Estimated by a model fitted to DFT

compound & method & remark & result \\
\hline
I41md TaAs(103) on P-6m2 WN(10-10) & ML-estimated r2SCAN+rVV10 & - & work of interfacial separation 1.03 J/m^2 \\
C54-type TiSi$_2$(010)/La(001) interface & ML-estimated r2SCAN+rVV10 & this method has passed no lab check, and failed one on pairs that react & work of separation (WoS) 2.79 J/m^2 \\
Pm-3m NdHg(100) on Pm-3m TmAu(100) & ML-estimated r2SCAN+rVV10 & - & work of interfacial separation 2.56 J/m^2 \\
Pm-3m ScAl3(100) on Fm-3m ScS(100) & ML-estimated r2SCAN+rVV10 & - & work of interfacial separation 1.2 J/m^2 \\
Pm-3m LaSn$_3$(110)/Pm-3m SrHg(111) junction & ML-estimated r2SCAN+rVV10 & - & work of interfacial separation 1.5 J/m^2 \\
Fm-3m PbSe(100)/P-3m1 CaO$_2$H$_2$(0001) junction & ML-estimated r2SCAN+rVV10 & - & work of interfacial separation 0.3 J/m^2 \\
Fm-3m PtSn$_2$(111)/P-3m1 BaMg$_2$As$_2$(0001) junction & ML-estimated r2SCAN+rVV10 & this method failed a lab check: work of separation & work of interfacial separation 1.34 J/m^2 \\
I-4 ZnGa$_2$Se$_4$(100)/Fd-3m MgAl$_2$O$_4$(100) junction & ML-estimated r2SCAN+rVV10 & - & work of interfacial separation 0.98 J/m^2 \\
R-3m PdCoO$_2$(0001)/R-3c CaCO$_3$(0001) junction & ML-estimated r2SCAN+rVV10 & this method failed a lab check: work of separation & work of interfacial separation 1.11 J/m^2 \\
Ia-3 La$_2$O$_3$(110)/Pnma CaZrO$_3$(001) junction & ML-estimated r2SCAN+rVV10 & - & work of interfacial separation 1.56 J/m^2 \\
Pnma Cs$_2$S(001)/Pnma CaTiO$_3$(010) junction & ML-estimated r2SCAN+rVV10 & - & work of interfacial separation 0.6 J/m^2 \\
P6/mmm SrPd5(10-10) on P21/c Pd7Se2(10-1) & ML-estimated r2SCAN+rVV10 & - & work of interfacial separation 2.77 J/m^2 \\
P4$_2$/mnm IrO$_2$(100)/P6$_3$/mmc Ti$_2$InN(10-10) junction & ML-estimated r2SCAN+rVV10 & - & work of interfacial separation 3.94 J/m^2 \\
V-terminated V$_3$Si(111)/Re(0001) interface & ML-estimated r2SCAN+rVV10 & this method has passed no lab check, and failed one on pairs that react & work of separation (WoS) 5.16 J/m^2 \\
I4/mmm NbPd$_3$(112)/Fd-3m LaRu$_2$(111) junction & ML-estimated r2SCAN+rVV10 & - & work of interfacial separation 3.08 J/m^2 \\
P-3m1 PdTe$_2$(0001)/Fm-3m ScSb(100) junction & ML-estimated r2SCAN+rVV10 & - & work of interfacial separation 0.63 J/m^2 \\
Fm-3m ScS(100) on Cmce Ga(001) & ML-estimated r2SCAN+rVV10 & - & work of interfacial separation 1.13 J/m^2 \\
Im-3m Ta(110)/Pnma Ca$_2$Si(100) junction & ML-estimated r2SCAN+rVV10 & this method failed a lab check: work of separation & work of interfacial separation 1.67 J/m^2 \\
Pnma IrGe(001)/C2/m Y$_2$Si$_2$O$_7$(110) junction & ML-estimated r2SCAN+rVV10 & this method failed a lab check: work of separation & work of interfacial separation 1.09 J/m^2 \\
P6$_3$/mmc ZrNi$_3$(10-10)/I-42m Ag$_2$BaGeS$_4$(100) junction & ML-estimated r2SCAN+rVV10 & this method failed a lab check: work of separation & work of interfacial separation 1.98 J/m^2 \\
R-3m RbLuSe$_2$(10-14)/F-43m InP(110) junction & ML-estimated r2SCAN+rVV10 & - & work of interfacial separation 0.65 J/m^2 \\
Pm-3m LiTl(110) on P213 RhSi(110) & ML-estimated r2SCAN+rVV10 & - & work of interfacial separation 1.79 J/m^2 \\
Cc Cu$_2$GeS$_3$(010)/P-3m1 CaI$_2$(0001) junction & ML-estimated r2SCAN+rVV10 & - & work of interfacial separation 0.23 J/m^2 \\
P3$_1$12 V$_6$C$_5$(0001)/Immm CsS(010) junction & ML-estimated r2SCAN+rVV10 & this method failed a lab check: work of separation & work of interfacial separation 1.47 J/m^2 \\